Within ML-HSE06+SOC, the Al₀.₈₇₅In₀.₁₂₅N/In₀.₃₁₂₅Al₀.₄₃₇₅Ga₀.₂₅N interface grown on Al₀.₁₈₇₅Ga₀.₈₁₂₅N(0001) (remark: this method failed a lab check) is found to have a barrier height for electrons going from In₀.₁₂₅Al₀.₈₇₅N to In₀.₃₁₂₅Al₀.₄₃₇₅Ga₀.₂₅N of -1.1 eV.